| Formula | Symmetry | Method | Result |
|---|---|---|---|
| AuV(PO4)2 | P21/m | ML-r2SCAN shifted to the HSE06 gap | predicted E_onset − Eg 0.092 eV |
| Zr2FePdBi2 | I-42d | ML-DFT-r2SCAN | largest longitudinal open-circuit electric field per unit uniaxial stress 43 mV m/N |